Surrogate-model predictions for real and hypothetical materials (not first-principles results):

PtTe(0001) on a SnO2(101) substrate | ML-r2SCAN+rVV10 with HSE06 band edges (remark: this method failed a lab check) | barrier height ΦBn: 0.06 eV